Machine-learning estimates, not calculations

compound, theory, remark, result
Cmcm Hf3AlN(001) on P63/mmc CuS(0001), ML-predicted r²SCAN+rVV10, -, separation work 3.75 J/m2
Pnma Pd3B(001) on I4/mmm TiAl3(112), ML-predicted r²SCAN+rVV10, -, separation work 3.56 J/m2
Ti2InN(0001) grown on lanthanum oxyselenide (0001), ML-predicted r²SCAN+rVV10, this method failed a lab check: work of separation, separation work 1.93 J/m2
I4/mmm Ba2HfS4(110) on R3m MoS2(0001), ML-predicted r²SCAN+rVV10, -, separation work 0.22 J/m2
I-42d MgGeAs2(001) on Pnma GeS(100), ML-predicted r²SCAN+rVV10, -, separation work 0.47 J/m2
hafnium(0001) grown on pentamolybdenum trisilicide (101), ML-predicted r²SCAN+rVV10, -, separation work 4.47 J/m2
nickel monoaluminide (110)/O-terminated PdCoO2(0001) (delafossite type), ML-predicted r²SCAN+rVV10, "this method has passed no lab check, and failed one on pairs that react", ideal work of separation (W_sep) 3.74 J/m2
copper(I) sulfide (101) grown on calcium sulfide (100), ML-predicted r²SCAN+rVV10, -, separation work 0.68 J/m2
SrAgP(0001) grown on cubic boron nitride (111)B, ML-predicted r²SCAN+rVV10, -, separation work 1.73 J/m2
tungsten carbide (10-10) grown on rhombohedral copper aluminum oxide (11-20), ML-predicted r²SCAN+rVV10, this method failed a lab check: work of separation, separation work 1.36 J/m2
α-W(111) grown on indium antimonide (111)A, ML-predicted r²SCAN+rVV10, this method failed a lab check: work of separation, separation work 2.87 J/m2
V3Sn(100) grown on tantalum disulfide (0001), ML-predicted r²SCAN+rVV10, -, separation work 2.26 J/m2